Values estimated by a neural network (not calculations):

When CsPF6 [R-3m] (at 300 K) is calculated with ML-DFT (r2SCAN), the upper cut-off frequency enclosing 90% of the integrated spectral thermal conductivity κ(ω) is 243 cm-1. When ZnGa2SnO6 [R3] (at 300 K) is calculated with ML-DFT (r2SCAN), the upper cut-off frequency enclosing 90% of the integrated spectral thermal conductivity κ(ω) is 165 cm-1. We ran ML-r2SCAN+rVV10 on monoclinic PdS₂ (palladium disulfide) [P2₁/c, no. 14] (T = 300 K) and found that its upper cut-off frequency enclosing 90% of the integrated spectral thermal conductivity κ(ω) is 147 cm-1. We ran ML-DFT (r2SCAN) on monoclinic SrLa₂Si₃O₁₀ [P2₁/m, no. 11] (T = 300 K) and found that its upper cut-off frequency enclosing 90% of the integrated spectral thermal conductivity κ(ω) is 214 cm-1.